Surrogate-model predictions for possibly hypothetical materials

ML-r²SCAN gives an orthorhombic CdZn2Si2O7(110) slab (Cmcm) (from the bulk band edges) an E_vac − E_VBM of 7.57 eV. ML-HSE06 gives the (100) surface of Ag2S2O7 (P-1) (from the bulk band edges) an E_vac − E_VBM of 8.25 eV. ML-r²SCAN gives the (11-3) surface of KTaF6 (Pc) (from the bulk band edges) an E_vac − E_VBM of 10.35 eV. ML-HSE06 predicts that a tetragonal NdSeF(111) slab (P4/nmm) (from the bulk band edges) (remark: 4f levels left out) has an E_vac − E_VBM of 5.08 eV. ML-HSE06 gives a trigonal PbGe2Te3(11-20) slab (P3m1) (from the bulk band edges) an E_vac − E_VBM of 4.75 eV. ML-HSE06 predicts that a monoclinic AgAsS2(010) slab (C2/c) (from the bulk band edges) has an E_vac − E_VBM of 6.01 eV. ML-HSE06 gives an orthorhombic Ca2Fe2TaN5(010) slab (Pbam) (from the bulk band edges) an E_vac − E_VBM of 4.10 eV. ML-HSE06 gives the (11-2) surface of SrMg2Bi2 (C2/m) (from the bulk band edges) an E_vac − E_VBM of 3.86 eV. ML-HSE06 predicts that a tetragonal In2SnTe(101) slab (I-42d) (from the bulk band edges) has an E_vac − E_VBM of 4.72 eV. ML-r²SCAN gives a monoclinic AgSeCN(010) slab (C2/c) (from the bulk band edges) an E_vac − E_VBM of 5.74 eV. ML-HSE06 predicts that a trigonal TlScMo2O8(0001) slab (P-3m1) (from the bulk band edges) has an E_vac − E_VBM of 8.03 eV. ML-r²SCAN gives an orthorhombic BaPtSn2O6(010) slab (Pmn2_1) (from the bulk band edges) an E_vac − E_VBM of 5.11 eV. ML-r²SCAN predicts that a monoclinic Fr5AmO6(111) slab (C2/m) (from the bulk band edges) has an E_vac − E_VBM of 2.58 eV. ML-r²SCAN gives a triclinic Mg6Nb6Zn2O23(02-3) slab (P-1) (from the bulk band edges) an E_vac − E_VBM of 7.74 eV. ML-HSE06 predicts that the (103) surface of Pb3In2O5F2 (I4/mmm) (from the bulk band edges) has an E_vac − E_VBM of 5.78 eV. ML-HSE06 gives the (131) surface of HfSiO4 (Cmcm) (from the bulk band edges) an E_vac − E_VBM of 8.86 eV. ML-r²SCAN+rVV10 gives the (101) surface of CdHfP2 (I-42d) (from the bulk band edges) an E_vac − E_VBM of 5.29 eV. ML-HSE06 predicts that a (10-1) slab of monoclinic Ac2O2(SO4) (C2/c) (from the bulk band edges) has an E_vac − E_VBM of 7.09 eV. ML-r²SCAN+rVV10 predicts that an orthorhombic FeHgSCl(001) slab (Pmma) (from the bulk band edges) has an E_vac − E_VBM of 5.84 eV. ML-HSE06 gives the (10-17) surface of CaBi2SnO6 (R3) (from the bulk band edges) an E_vac − E_VBM of 6.24 eV. ML-HSE06 predicts that a tetragonal Ag2ZnGeS4(001) slab (I-42m) (from the bulk band edges) has an E_vac − E_VBM of 5.44 eV. ML-HSE06 predicts that a triclinic Li6V2O7(1-12) slab (P-1) (from the bulk band edges) has an E_vac − E_VBM of 4.67 eV. ML-r²SCAN+U gives a triclinic InFeS3(100) slab (P-1) (from the bulk band edges) an E_vac − E_VBM of 6.45 eV. ML-HSE06 predicts that the (201) surface of ClMoO4F (C2/m) (from the bulk band edges) has an E_vac − E_VBM of 9.15 eV. ML-HSE06 gives an orthorhombic AlMoO4(010) slab (Pbcn) (from the bulk band edges) an E_vac − E_VBM of 6.20 eV. ML-HSE06 gives an orthorhombic CuSnIrS4(103) slab (Imma) (from the bulk band edges) an E_vac − E_VBM of 5.81 eV. ML-HSE06 gives the (011) surface of Sr2BGaO5 (Imma) (from the bulk band edges) an E_vac − E_VBM of 5.25 eV. ML-HSE06 gives a tetragonal TlBa2Sr2F11(101) slab (I4/mmm) (from the bulk band edges) an E_vac − E_VBM of 8.93 eV. ML-r²SCAN+rVV10 gives a tetragonal CuCdO2(100) slab (I4_1/amd) (from the bulk band edges) an E_vac − E_VBM of 4.70 eV. ML-HSE06 predicts that a rhombohedral Ga6Ge5(0001) slab (R-3c) (from the bulk band edges) has an E_vac − E_VBM of 4.85 eV. ML-HSE06 predicts that an orthorhombic CuNiGeO4(100) slab (Imma) (from the bulk band edges) has an E_vac − E_VBM of 7.30 eV. ML-r²SCAN+U predicts that the (110) surface of Ba2HgWO6 (Fm-3m) (from the bulk band edges) has an E_vac − E_VBM of 5.88 eV.